Learned estimates of DFT results (not simulated directly)

## Y5Si3 on GaP(001)
ML-r2SCAN results
interface energy: -0.86 J/m²

## Pd3P on ZnTe(110)
ML-r2SCAN results
interface energy: 0.72 J/m²

## ScPd on β-Ga2O3(-201)
ML-r2SCAN results
interface energy: -3.84 J/m²

## YS on InGaAs2(001)
ML-r2SCAN results
interface energy: 0.12 J/m²

## Fe3Si on AlP(001)
ML-r2SCAN results
interface energy: 2.08 J/m²

## YNi3 on AlGaN2(000-1)
ML-r2SCAN results
interface energy: 1.09 J/m²

## Pt2Ge on BAs(110)
ML-r2SCAN results
interface energy: 0.85 J/m²

## Au on AlN(000-1)
ML-r2SCAN results
interface energy: 1.73 J/m²

## TiPt8 on AlN(000-1)
ML-r2SCAN results
interface energy: 1.50 J/m²

## Ti2In5 on InP(110)
ML-r2SCAN results
interface energy: 0.67 J/m²

## TaAl3 on SiGe(110)
ML-r2SCAN results
interface energy: 1.25 J/m²

## NiGa on GaN(0001)
ML-r2SCAN results
interface energy: 1.42 J/m²